Estimates from a network trained on simulations for known or invented materials (not simulated directly).

ML-r2SCAN meta-GGA run on Mg₃Ag₂Au₂ (511̄) surface (C2/m, no. 12) finished: γ_surf = 0.9 J m⁻²
ML-HSE06 + SOC run on In0.8125Al0.1875Sb/InSb on InAs0.1875Sb0.8125(001) (remark: this method failed a lab check) finished: conduction band offset (second layer relative to the first layer) = -0.2 eV
ML-r2SCAN+rVV10 with HSE06 band edges run on cubic GaAs(110) covered by cubic GaSb(110) finished: valence band offset (film relative to the substrate) = 0.4 eV
ML-r2SCAN+rVV10 with HSE06 band edges run on Cu(111) on top of X2 oxyorthosilicate-structured Y₂SiO₅(1̄11) finished: n-type barrier height = 3.0 eV
ML-r2SCAN+rVV10 with HSE06 band edges run on Ta(110) on top of spinel-structured ZnAl₂O₄(001) finished: n-type barrier height = 1.9 eV
ML-r2SCAN+rVV10 run on β-WP₂(010)/hexagonal TaB₂(0001) interface, coincidence cell 3 (remark: this method failed a lab check) finished: work per unit area to separate the interface into two free surfaces = 3.6 J m⁻²
ML-r2SCAN+rVV10 run on non-crystalline Si₂₂.₆Ta₉.₂O₆₈.₂ (remark: a learned potential made the glass) finished: mass density ρm = 3.8 g/cm^3
ML-r2SCAN meta-GGA run on Ca₄MgCu₃ (P3m1, no. 156) finished: rigidity modulus = 13 GPa
ML-r2SCAN meta-GGA run on Mg₃BeGa₈O₁₆ (Cmc2₁, no. 36) finished: electron effective mass m* = 0.3 mₑ
ML-r2SCAN meta-GGA run on non-crystalline Sn₁₅.₂Al₁₄In₇.₈O₆₃ (remark: a learned potential made the glass) finished: static relative permittivity = 13
ML-r2SCANh run on ferrosoferric oxide (P2/m, no. 10) finished: static k value = 24
ML-r2SCAN meta-GGA run on La₉Zn₂₀Cu₁₂Pd₃ (Pnma, no. 62) finished: rigidity modulus = 30 GPa
ML-r2SCAN with HSE06 band edges run on Co2Ge3S3 (R-3), interstitial H, in the growth that favours it most (remark: further charges may be stable) finished: formation energy (EF = Eg/2) = 1.5 eV
ML-HSE06 hybrid DFT run on Ag₃SeS₂N₅O₁₁ (C2/c, no. 15) finished: estimated bandgap = 3.5 eV
ML-r2SCAN meta-GGA run on non-crystalline SiN:H (61 at.% Si, 10 at.% N and 29 at.% H, ρ = 2.355 g/cm³) (remark: a learned potential made the glass) finished: static relative permittivity = 14
ML-r2SCAN meta-GGA run on Ba₂SrIrO₆ (C2/m, no. 12), at 300 K finished: isotopically pure κph = 1.2 W/m-K
ML-r2SCAN+U run on Ba₃La₂O₈ (R3̄m, no. 166), Ba_La + La_Ba antisite pair, charge: 0 finished: total energy change on exchanging the positions of two nearby atoms = 1.0 eV
ML-r2SCAN meta-GGA run on Ca2[B3O4(OH)4]Cl (P21/c) finished: electron effective mass m* = 0.6 mₑ
ML-r2SCAN meta-GGA run on non-crystalline WTaBP (atomic ratio W:Ta:B:P = 33:8:54:5) (remark: a learned potential made the glass) finished: mass density ρm = 12.6 g/cm^3
ML-HSE06 hybrid DFT run on LiMoSbO6 (Cc) finished: estimated bandgap = 3.7 eV
ML-r2SCAN+rVV10 run on sodium iodide (331) surface (F4̄3m, no. 216) finished: γ_surf = 0.2 J m⁻²
ML-r2SCAN+rVV10 with HSE06 band edges run on hexagonal Be(0001)/monoclinic Y₂Si₂O₇(110) Schottky contact (remark: this method failed a lab check) finished: n-type barrier height = 2.1 eV
ML-r2SCAN+rVV10 run on bilayer of MgSbSe₃ (remark: this method failed a lab check) finished: energy per unit area required to separate the layers = 0.29 J m⁻²
ML-r2SCAN with HSE06 band edges run on Tl₂HgSnTe₄ (Pnma, no. 62), La_Hg, in the growth that favours it most (remark: further charges may be stable) finished: formation energy (EF = Eg/2) = 1.3 eV
ML-r2SCAN meta-GGA run on CuMoO3 (P-6m2) finished: rigidity modulus = 42 GPa
ML-r2SCAN meta-GGA run on Cd₃V₂O₆ (011) surface (P1̄, no. 2) finished: ionization energy = 4.4 eV
ML-r2SCAN+U and PBEsol+U run on SrMg₂Fe(NbO₄)₃ (Imma, no. 74) finished: high-frequency dielectric constant ε∞ = 5.8
ML-r2SCAN meta-GGA run on amorphous Te70Cr16Zn14 oxide (remark: a learned potential made the glass) finished: static relative permittivity = 19
ML-DFT (PBEsol) run on Sc₃TiW₆Si₈ (P2₁, no. 4) finished: electrical resistivity at 300 K = 91 μΩ-cm
an ML model of the study of a defect (r2SCAN, against HSE06's band edges) run on Ba5Bi2O2 (Ima2), F on O's site (remark: further charges may be stable) finished: mid-gap defect formation energy in the most favourable chemical-potential limit = -0.2 eV
ML-HSE06 hybrid DFT run on AgSeHfN (C2/c), (10-1) surface, from the bulk band edges finished: ionization energy = 5.6 eV
ML-r2SCAN meta-GGA run on LuHf₂O₅I (P2₁/c, no. 14) (remark: without LO-TO splitting) finished: top zone-centre optical mode = 790 cm^-1